Estimated by a model fitted to DFT

FeNi(101)/PdCoO2(01-15) interface by surrogate r²SCAN+rVV10 → work per unit area to separate the interface into two free surfaces 3.18 J/m^2
Fd-3m YNi2(100) on Pm-3m PdCu3(100) by surrogate r²SCAN+rVV10 → work per unit area to separate the interface into two free surfaces 3.54 J/m^2
Pd(001) on N-ended Ta2N(11−21) (ε-Fe2N structure) by surrogate r²SCAN+rVV10 (remark: this method has passed no lab check, and failed one on pairs that react) → reversible work per unit area to separate the interface into two free surfaces 3.05 J/m^2
ZrIr3(100)/LaPt2(110) interface by surrogate r²SCAN+rVV10 → work per unit area to separate the interface into two free surfaces 3.72 J/m^2
BaPd(010)/InGaSb2(001) [zincblende (100)] interface by surrogate r²SCAN+rVV10 (remark: this method failed a lab check: work of separation) → work per unit area to separate the interface into two free surfaces 1.58 J/m^2
Pm-3n Mo3Ga(110) on Immm Nb3B4(101) by surrogate r²SCAN+rVV10 → work per unit area to separate the interface into two free surfaces 5.01 J/m^2
Ir(001) bonded to Si-terminated W5Si3(110) by surrogate r²SCAN+rVV10 (remark: this method has passed no lab check, and failed one on pairs that react) → reversible work per unit area to separate the interface into two free surfaces 4.72 J/m^2
I4/mmm TiH2(101) on Fm-3m LaMg3(110) by surrogate r²SCAN+rVV10 → work per unit area to separate the interface into two free surfaces 1.72 J/m^2
YPt3(110)/AlInAs2(001) [zincblende (100)] interface by surrogate r²SCAN+rVV10 (remark: this method failed a lab check: work of separation) → work per unit area to separate the interface into two free surfaces 2.41 J/m^2
Mo3Ge(100)/YAg(110) interface by surrogate r²SCAN+rVV10 → work per unit area to separate the interface into two free surfaces 2.92 J/m^2
CaZn2As2(0001)/MgS(100) interface by surrogate r²SCAN+rVV10 → work per unit area to separate the interface into two free surfaces 0.62 J/m^2
K(110)/Zr(0001) interface by surrogate r²SCAN+rVV10 → work per unit area to separate the interface into two free surfaces 0.95 J/m^2
Ti(0001)/SrF2(110) interface by surrogate r²SCAN+rVV10 (remark: this method failed a lab check: work of separation) → work per unit area to separate the interface into two free surfaces 0.85 J/m^2
MgAu(111)/NaTlO2(10-14) interface by surrogate r²SCAN+rVV10 (remark: this method failed a lab check: work of separation) → work per unit area to separate the interface into two free surfaces 1.5 J/m^2
Fm-3m CoSi2(111) on P63/mmc Tc(10-11) by surrogate r²SCAN+rVV10 → work per unit area to separate the interface into two free surfaces 4.41 J/m^2
Pd2Ge(11-21)/BaSb2O6(10-11) interface by surrogate r²SCAN+rVV10 (remark: this method failed a lab check: work of separation) → work per unit area to separate the interface into two free surfaces 1.17 J/m^2
PbI2(0001)/cubic ZnS(110) interface by surrogate r²SCAN+rVV10 → work per unit area to separate the interface into two free surfaces 0.21 J/m^2
Bi2Ru2O7(100)/tetragonal MoO2(001) interface by surrogate r²SCAN+rVV10 → work per unit area to separate the interface into two free surfaces 2.55 J/m^2
tetragonal BaTiO3(100)/BaHfN2(001) interface by surrogate r²SCAN+rVV10 → work per unit area to separate the interface into two free surfaces 3.07 J/m^2
Ti6Ge5(110)/V2C(110) interface by surrogate r²SCAN+rVV10 → work per unit area to separate the interface into two free surfaces 4.39 J/m^2
NbTe2(20-1)/HfIr3(111) interface by surrogate r²SCAN+rVV10 → work per unit area to separate the interface into two free surfaces 1.89 J/m^2
YZn(110)/orthorhombic SrZrO3(001) interface by surrogate r²SCAN+rVV10 (remark: this method failed a lab check: work of separation) → work per unit area to separate the interface into two free surfaces 1.53 J/m^2
TiSb2(110)/Ag2SO4(111) interface by surrogate r²SCAN+rVV10 (remark: this method failed a lab check: work of separation) → work per unit area to separate the interface into two free surfaces 1.31 J/m^2
Ru(10-10)/BaTe2(101) interface by surrogate r²SCAN+rVV10 (remark: this method failed a lab check: work of separation) → work per unit area to separate the interface into two free surfaces 2.46 J/m^2
I-4 Ni3P(110) on Pm-3m ZrRh3(100) by surrogate r²SCAN+rVV10 → work per unit area to separate the interface into two free surfaces 3.73 J/m^2
P63/mmc Ti2AlC(0001) on R-3c LaAlO3(11-20) by surrogate r²SCAN+rVV10 (remark: this method failed a lab check: work of separation) → work per unit area to separate the interface into two free surfaces 2.46 J/m^2
P63/mmc Mg(10-11) on Cmc21 K2Se3(110) by surrogate r²SCAN+rVV10 (remark: this method failed a lab check: work of separation) → work per unit area to separate the interface into two free surfaces 1.47 J/m^2
ZrRu(110)/CoSi(100) interface by surrogate r²SCAN+rVV10 → work per unit area to separate the interface into two free surfaces 4.06 J/m^2
TaS2(0001)/NiO(100) interface by surrogate r²SCAN+rVV10 (remark: this method failed a lab check: work of separation) → work per unit area to separate the interface into two free surfaces 1.02 J/m^2
CuTe(001)/TiGe2(001) interface by surrogate r²SCAN+rVV10 → work per unit area to separate the interface into two free surfaces 0.64 J/m^2
Co(0001) on CeO2(110) (fluorite structure) by surrogate r²SCAN+rVV10 (remark: this method failed a lab check: a work of adhesion's change between two substrates) → reversible work per unit area to separate the interface into two free surfaces 1.61 J/m^2
Ti3AlC(100)/InGaP2(001) [zincblende (100)] interface by surrogate r²SCAN+rVV10 (remark: this method failed a lab check: work of separation) → work per unit area to separate the interface into two free surfaces 2.76 J/m^2